Crystal & Symmetry & Theory & Electrical resistivity at 300 K [μΩ-cm] \\
\hline
Ni₃Hf & P6₃/mmc & ML-DFT-r2SCAN & 18.7 \\